Estimates, from a fitted model

Columns: ML-estimated melting temperature [K]; ML-estimated Young's modulus [GPa]; ML-estimated bulk modulus [GPa]
Eu2S6SnAs2 is 1091, 47, 36.4
Pr2Sn [Pnma] is 1766, 69, 52
Rb3Ta2O11 is 1078, 37, 32.5
HgH10C4Se2 is 365, 12, 9.8
Cu3InSe4 is 1064, 50, 62
lutetium tribromide is 1227, 24, 17.7
Hg5I2O4 is 819, 37, 45.7
K4Na2AlSb3 is 946, 24, 20.0
CsSe2 is 741, 17, 12.3
Rb3LaCs2Cl8 is 962, 18, 15.0
SbH5 is 172, 11, 5.2
Br3N is 249, 13, 8.0
Cs2CoI4 is 737, 13, 10.0
Ca2Al is 1034, 45, 33.8
Cs2Zn3I8 is 679, 15, 10.8
Ba3In8Ga is 1045, 57, 37.5